Values estimated by a neural network for real and hypothetical materials (not first-principles results):

Calculations on the copper vacancy (VCu) in Cu4CdMn3ScSe8 (space group I-42m, tetragonal) with ML-HSE06 hybrid DFT (remark: further charges may be stable) yield a (0/-) level relative to the valence band maximum of 0.1 eV.
With ML-r2SCAN meta-GGA, we obtain for Ru6Al6Ta5HfPm2 (space group P2_1/m, monoclinic) a bulk modulus K of 162 GPa.
Calculations on Li migration by the vacancy mechanism in LiMn4Fe3SiO10 (space group P-1) (charge: 2, path: the easiest) with ML-HSE06 on a learned potential's paths yield a diffusion barrier of 0.7 eV.
With ML-r2SCAN, from the Fermi surface, we obtain for W2Rh5Sn3Mg4Ca6O30 (space group Fm-3m, cubic) an average plasma frequency ωp of 0.6 eV.